Lu2Mg2ZnNi7 (Cmmm) by ML-r²SCAN => plasma frequency 3.51 eV
manganese disulfide (MnS2) (P-3m1) by ML-r2SCAN+rVV10 => plasma frequency 1.33 eV
MgSb7Te2 (I4/mmm) by ML-r²SCAN => plasma frequency 5.56 eV
zirconium copper silicide (ZrCu4Si2) (Cmmm) by ML-r²SCAN => plasma frequency 5.48 eV